We used a machine-learned model to estimate what the named method would give for every value below; these are not calculations or measurements. Some random noise has been added.

Our ML-predicted DFT (r2SCAN) estimate of the dopant segregation energy (best interface site relative to the semiconductor interior, negative if the interface is preferred) for an interface between a-Al$_2$Ti$_2$O$_7$ and Si(001) containing one Mn atom in an interstitial position (remark: an idealized interface; a learned potential made the glass) is -0.2 eV.
The predicted dopant segregation energy for the AuCu$_3$ (relaxed from COD 9013496)/Si(001) heterointerface hosting substitutional C (remark: an idealized interface), using ML-predicted DFT (r2SCAN), is -0.6 eV.
Evaluating the interface segregation energy (referenced to the dopant inside the semiconductor, negative if the best interface site attracts it) for Li at an interstitial site at the plane of contact between LaCu$_2$ and Si(001) (remark: an idealized interface) with ML-predicted DFT (r2SCAN) gives -1.1 eV.
The ML-predicted DFT (r2SCAN) functional places the solute segregation energy (energy with the dopant at its preferred interface site less that with it in the semiconductor) for the Sc_i defect at the plane of contact between TaNi$_2$Ga and Si(110) (remark: an idealized interface) at -2.5 eV.
For reference, the ML-predicted DFT (r2SCAN) interfacial segregation energy for the H_i defect where Nb$_2$Se$_3$ meets Si(110) (remark: an idealized interface) is -1.0 eV.
